# Learned estimates of DFT results for materials that may not exist (not simulated directly)

With ML-r2SCAN+rVV10 with HSE06 band edges, we obtain for P63/mmc BaNiO3(11-20) on R-3m Ca2NI(10-14), fit 2 a valence band offset of BaNiO3 with respect to Ca2NI of -2.3 eV.

With ML-r2SCAN+rVV10 with HSE06 band edges, we obtain for a GeSb2Te4 (0001)/Ca2Si (001) heterostructure a valence band offset of GeSb2Te4 with respect to Ca2Si of -0.2 eV.

Calculations on a NaF (100)/InN (0001)A heterostructure with ML-r2SCAN+rVV10 with HSE06 band edges yield a valence band offset of NaF with respect to InN of -4.6 eV.

With ML-r2SCAN+rVV10 with HSE06 band edges, we obtain for P63mc InN(11-20) on F-43m AlP(110) a valence band offset of InN with respect to AlP of -0.3 eV.

With ML-r2SCAN+rVV10 with HSE06 band edges, we obtain for a Ca3PN (100)/La2O2S (0001) heterostructure, lattice match 2 a valence band offset of Ca3PN with respect to La2O2S of 2.7 eV.

Calculations on a CeO2 (110)/MgGeN2 (010) heterostructure with ML-r2SCAN+rVV10 with HSE06 band edges yield a valence band offset of CeO2 with respect to MgGeN2 of -1.3 eV.

Calculations on a MoSe2 (0001)/BaSrTi2O6 (110) [perovskite (100)] heterostructure with ML-r2SCAN+rVV10 with HSE06 band edges yield a valence band offset of MoSe2 with respect to BaSrTi2O6 of 1.6 eV.

Calculations on a TiO2 (101) (I41/amd)/KTaO3 (100) heterostructure with ML-r2SCAN+rVV10 with HSE06 band edges yield a valence band offset of TiO2 with respect to KTaO3 of -0.6 eV.

With ML-r2SCAN+rVV10 with HSE06 band edges, we obtain for F-43m ZnSe(100) on Fd-3m ZnGa2O4(100) a valence band offset of ZnSe with respect to ZnGa2O4 of 2.7 eV.

Calculations on I4/mmm Na2HgO2(110) on I-42d CuInS2(110), fit 2 with ML-r2SCAN+rVV10 with HSE06 band edges yield a valence band offset of Na2HgO2 with respect to CuInS2 of -1.8 eV.

With ML-r2SCAN+rVV10 with HSE06 band edges, we obtain for a rhombohedral InSe (0001)/CdZnTe2 (100) [zincblende (110)] heterostructure, lattice match 3 a valence band offset of InSe with respect to CdZnTe2 of -0.4 eV.

With ML-r2SCAN+rVV10 with HSE06 band edges, we obtain for a trigonal SiO2 (10-10)/AgAlTe2 (103) heterostructure a valence band offset of SiO2 with respect to AgAlTe2 of -3.9 eV.

Calculations on an AlAs (110)/SnSe (100) (Pnma) heterostructure, lattice match 2 with ML-r2SCAN+rVV10 with HSE06 band edges yield a valence band offset of AlAs with respect to SnSe of -0.4 eV.

With ML-r2SCAN+rVV10 with HSE06 band edges, we obtain for a Cu2SiSe3 (010)/cubic GaN (110) heterostructure a valence band offset of Cu2SiSe3 with respect to GaN of 1.8 eV.

Calculations on an AgCoO2 (10-10)/Cu2ZnSnS4 (100) heterostructure with ML-r2SCAN+rVV10 with HSE06 band edges yield a valence band offset of AgCoO2 with respect to Cu2ZnSnS4 of -0.8 eV.

Calculations on a monoclinic BiVO4 (010)/LaAsTe (001) heterostructure with ML-r2SCAN+rVV10 with HSE06 band edges yield a valence band offset of BiVO4 with respect to LaAsTe of -2.8 eV.